Estimates for ideal, clean interfaces

Fm-3m ScS(100) on R32 Ni3S2(10-11) | estimated r2SCAN+rVV10 | work of separation: 1.49 J/m²